Machine-learning estimates, not calculations

Calculations on the Al3Sc (111)/PtCoO2 (11−20) interface with ML-predicted r2SCAN+rVV10 (remark: this method has passed no lab check, and failed one on pairs that react) yield an ideal work of separation of 3.52 J/m^2.

With ML-predicted r2SCAN+rVV10, we obtain for a Zn3P2 (001)/CaZrO3 (010) stack an ideal work of separation of 1.03 J/m^2.

With ML-predicted r2SCAN+rVV10, we obtain for the Ni (111)/B-terminated TaB2 (0001) interface (remark: this method has passed no lab check, and failed one on pairs that react) an ideal work of separation of 4.43 J/m^2.

Calculations on Fd-3m PrPt2(111) on P63/mmc MoSe2(0001) with ML-predicted r2SCAN+rVV10 (remark: this method failed a lab check: work of separation) yield an ideal work of separation of 1.23 J/m^2.

With ML-predicted r2SCAN+rVV10, we obtain for an YPd3 (111)/HoAs (100) stack an ideal work of separation of 2 J/m^2.

With ML-predicted r2SCAN+rVV10, we obtain for a PdCoO2 (01-15)/RuO2 (101) stack an ideal work of separation of 1.83 J/m^2.

With ML-predicted r2SCAN+rVV10, we obtain for a BAs (111)B/Ca3GeO (110) stack an ideal work of separation of 1.88 J/m^2.

With ML-predicted r2SCAN+rVV10, we obtain for a TmIn3 (111)/TiSb2 (112) stack an ideal work of separation of 1.64 J/m^2.

Calculations on Pmmn Cu3Al(100) on Fm-3m Cu(100) with ML-predicted r2SCAN+rVV10 yield an ideal work of separation of 3.19 J/m^2.

Calculations on an YCo5 (11-21)/Ba2Nb5O9 (001) stack with ML-predicted r2SCAN+rVV10 yield an ideal work of separation of 1.79 J/m^2.

With ML-predicted r2SCAN+rVV10, we obtain for a Na (110)/CuAlTe2 (110) stack (remark: this method failed a lab check: work of separation) an ideal work of separation of 0.89 J/m^2.

With ML-predicted r2SCAN+rVV10, we obtain for a PtSb (10-10)/AgAlSe2 (110) stack (remark: this method failed a lab check: work of separation) an ideal work of separation of 0.8 J/m^2.

Calculations on an YPd3 (110)/TiAl (110) stack with ML-predicted r2SCAN+rVV10 yield an ideal work of separation of 3.75 J/m^2.

With ML-predicted r2SCAN+rVV10, we obtain for a NbP (101)/cubic TaN (100) stack an ideal work of separation of 2.68 J/m^2.

With ML-predicted r2SCAN+rVV10, we obtain for a Co2MnGa (110)/La2Zr2O7 (110) stack (remark: this method failed a lab check: work of separation) an ideal work of separation of 1.13 J/m^2.

With ML-predicted r2SCAN+rVV10, we obtain for a PtTe (0001)/hexagonal CdS (10-10) stack (remark: this method failed a lab check: work of separation) an ideal work of separation of 0.49 J/m^2.

With ML-predicted r2SCAN+rVV10, we obtain for a K2O (110)/GaAs (110) stack an ideal work of separation of 0.9 J/m^2.

Calculations on a Pt2B (0001)/FePt (001) stack with ML-predicted r2SCAN+rVV10 yield an ideal work of separation of 3.9 J/m^2.

Calculations on Al(111) on ZnTiO3(10−14) (ilmenite structure) with ML-predicted r2SCAN+rVV10 (remark: this method failed a lab check: a work of adhesion's change between two substrates) yield an ideal work of separation of 1.27 J/m^2.

Calculations on a NbB2 (10-11)/HfC (100) stack with ML-predicted r2SCAN+rVV10 yield an ideal work of separation of 2.35 J/m^2.

With ML-predicted r2SCAN+rVV10, we obtain for a MoB2 (10-11)/TaRu (101) stack an ideal work of separation of 5.5 J/m^2.

Calculations on Cmcm CaPtO3(010) on R-3m BaTiF6(01-12) with ML-predicted r2SCAN+rVV10 yield an ideal work of separation of 1.32 J/m^2.

With ML-predicted r2SCAN+rVV10, we obtain for an InBi (001)/HfC (100) stack an ideal work of separation of 0.75 J/m^2.

Calculations on a Fe2O3 (10-11)/ThS2 (011) stack with ML-predicted r2SCAN+rVV10 yield an ideal work of separation of 1.37 J/m^2.

With ML-predicted r2SCAN+rVV10, we obtain for the La (001)/RhSi (110) interface (remark: this method has passed no lab check, and failed one on pairs that react) an ideal work of separation of 2.95 J/m^2.

Calculations on a Co2MnAl (100)/IrP3 (100) stack with ML-predicted r2SCAN+rVV10 (remark: this method failed a lab check: work of separation) yield an ideal work of separation of 3.36 J/m^2.

Calculations on P63mc ZnO(0001)B on Fm-3m HfO2(111) with ML-predicted r2SCAN+rVV10 yield an ideal work of separation of 1.95 J/m^2.

With ML-predicted r2SCAN+rVV10, we obtain for an AlInP2 (100) [zincblende (110)]/AgIn5Se8 (001) stack an ideal work of separation of 0.35 J/m^2.

Calculations on the Bi (0001)/BeO (10−10) interface with ML-predicted r2SCAN+rVV10 (remark: this method failed a lab check: a work of adhesion's change between two substrates) yield an ideal work of separation of 0.28 J/m^2.

With ML-predicted r2SCAN+rVV10, we obtain for P63/mmc RhTe(10-11) on P-6m2 NbN(10-10) an ideal work of separation of 1.21 J/m^2.

With ML-predicted r2SCAN+rVV10, we obtain for Pm-3m VTc(110) on I-4 Ni3P(110) an ideal work of separation of 4.05 J/m^2.

With ML-predicted r2SCAN+rVV10, we obtain for I-4 Ni3P(100) on P-6m2 ZrTe(10-10) an ideal work of separation of 1.36 J/m^2.